Machine-learning estimates, not calculations

Within ML-predicted r²SCAN+rVV10, AlInAs₂ (001) (P4̄m2) [zincblende (100)] with an AgBr (100) (Fm3̄m) overlayer is found to have a work per unit area to separate the interface into two free surfaces of 0.95 J m⁻².

SrSb₂O₆ (112̄0) (P3̄1m) with a GaN (101̄0) (P6₃mc) overlayer was studied in ML-predicted r²SCAN+rVV10, where its work per unit area to separate the interface into two free surfaces equals 2.21 J m⁻².

Within ML-predicted r²SCAN+rVV10, MgPd (111) (Pm3̄m) with a FePd (101) (P4/mmm) overlayer is found to have a work per unit area to separate the interface into two free surfaces of 2.87 J m⁻².

Fm-3m Ir(111) on P-3m1 TiSe2(0001) was studied in ML-predicted r²SCAN+rVV10, where its work per unit area to separate the interface into two free surfaces equals 1.35 J m⁻².

Within ML-predicted r²SCAN+rVV10, SnO₂ (101) (P4₂/mnm) with an AgScSe₂ (101̄2) (P3̄m1) overlayer is found to have a work per unit area to separate the interface into two free surfaces of 1.46 J m⁻².

Ni₃Sn₄ (001) (C2/m) with a NdZn (110) (Pm3̄m) overlayer was studied in ML-predicted r²SCAN+rVV10, where its work per unit area to separate the interface into two free surfaces equals 2.27 J m⁻².

PtS₂ (0001) (P3̄m1) with a Ca₂PI (101̄4) (R3̄m) overlayer was studied in ML-predicted r²SCAN+rVV10, where its work per unit area to separate the interface into two free surfaces equals 0.5 J m⁻².

CuInS₂ (101) (I4̄2d) with a BaPdS₂ (110) (Cmcm) overlayer was studied in ML-predicted r²SCAN+rVV10, where its work per unit area to separate the interface into two free surfaces equals 0.61 J m⁻².

Ba₂PCl (0001) (R3̄m) with a PrBr₃ (101̄0) (P6₃/m) overlayer was studied in ML-predicted r²SCAN+rVV10, where its work per unit area to separate the interface into two free surfaces equals 0.56 J m⁻².

Within ML-predicted r²SCAN+rVV10, Ti₃O (0001) (P3̄1c) with a Ni₂In₃ (101̄0) (P3̄m1) overlayer is found to have a work per unit area to separate the interface into two free surfaces of 3.84 J m⁻².

MoO₂ (001) (P4₂/mnm) with a TbZn (110) (Pm3̄m) overlayer was studied in ML-predicted r²SCAN+rVV10, where its work per unit area to separate the interface into two free surfaces equals 2.88 J m⁻².

Within ML-predicted r²SCAN+rVV10, Au (100) (Fm3̄m) with a TaP (101) (I4₁md) overlayer is found to have a work per unit area to separate the interface into two free surfaces of 2.8 J m⁻².